crystal, space group, theory, result
ScPdZnAl, "F4̄3m, no. 216", ML-DFT-r2SCAN, estimated energy band gap 0.00 eV
Tl on top of c-BN(110), -, ML-DFT-r2SCAN, interface energy per unit area 3.49 J/m^2